Machine-learning estimates, not calculations

1. 4H-carborundum, pair made of a vanadium substitutional on carbon and a zinc substitutional on carbon: estimated hybrid DFT (HSE06) (remark: shallow levels aren't counted) acceptor ionization energy (0/1−) 1.49 eV
2. sapphire (aluminum(III) oxide), indium–lutetium defect pair (In_Al–Lu_Al): ML-estimated hybrid DFT (HSE06) (remark: shallow levels aren't counted) ε(0/2−) − Ev 7.46 eV
3. m-hafnium(IV) oxide, lithium–phosphorus defect pair (Li_Hf–P_Hf): surrogate hybrid DFT (HSE06) (remark: shallow levels aren't counted) ε(2+/1+) − Ev 0.52 eV
4. monoclinic zirconium(IV) oxide in P21/c, fluorine–cobalt defect pair (F_O–Co_i): ML-predicted hybrid DFT (HSE06) (remark: shallow levels aren't counted) ε(3+/2+) − Ev 2.42 eV
5. wurtzite aluminium nitride in P63mc, barium–vacancy defect pair (Ba_Al–Va_N): ML-estimated hybrid DFT (HSE06) (remark: shallow levels aren't counted) acceptor ionization energy (0/1−) 4.67 eV